At the ML-r²SCAN level, the La₂Pt₄CoGe₃(112) surface (P4mm) shows a specific surface energy of 1.07 J m-2.